Estimates, from a fitted model

For each compound: ML-estimated C12 [gigapascals]; ML-estimated linear expansion coefficient [10⁻⁶ K⁻¹]; ML-estimated T_m [K]; ML-estimated thermal conductivity [W/(m K)]; ML-estimated volume per atom [Å³]
F2, 3.57, 44, 78.0, 2.3, 15.2
PrLuAl8Fe4, 36.7, 12, 1518, 13, 16.0
SrTe2OsO7, 38.8, 12, 1187, 1.5, 15.0
Ga12NiY2, 48.9, 17, 921, 24, 18.0
LiBrO3, 19.1, 43, 567, 1.4, 13.3
Ti0.8Ni1.2, 146, 11, 1438, 9, 12.9
B12W, 125, 5.9, 2192, 43, 7.4
Ag0.99Au0.01, 92, 19, 1219, 420, 17.1
PN, 21.7, 10, 907, 48, 13.0
Fe0.9977Te0.0023, 133, 12, 1792, 80, 11.8
GdIn3(BO3)4, 136, 7.1, 1719, 4.5, 10.9
Zn0.74Fe0.1782Pt0.0018Mg0.08Al1.99Se4 (Fd-3m, cubic), 57, 10, 1360, 2.3, 22
CrAuN2, 126, 6.9, 1645, 19, 11.1
EuRh5, 116, 9, 1934, 31, 16.8
Nb4.52Co8.48, 156, 9, 1736, 17, 12.9
Mo3Sb5.04Te1.96, 71, 10, 1465, 4.3, 23